orthorhombic Hf4MnC2 (#63); ML-r2SCAN; shear modulus 104 GPa
trigonal V4W2Fe3 (#164); ML-r2SCAN; shear modulus 92 GPa
orthorhombic AuSnTe (#29); ML-r2SCAN+rVV10; shear modulus 24 GPa
hexagonal Pd2Cu3Ge (#194); ML-r2SCAN; shear modulus 43 GPa
triclinic ordered InSi1.5Ge1.5 (#1); ML-r2SCAN; shear modulus 45 GPa
tetragonal Ta6RuN4 (#139); ML-r2SCAN; shear modulus 146 GPa
orthorhombic GeSi5 (#55); ML-r2SCAN; shear modulus 64 GPa
tetragonal W2Mg (#129); ML-LDA; shear modulus 86 GPa